Learned estimates of DFT results for real and hypothetical materials

Compound & Symmetry & Functional & Predicted fundamental gap including spin–orbit effects [eV] \\
\hline
HfSc2I2 & R-3m & ML-r²SCAN+rVV10 & 0.00 \\
MgRh6Te2 & P-62m & ML-DFT (r2SCAN) & 0.00 \\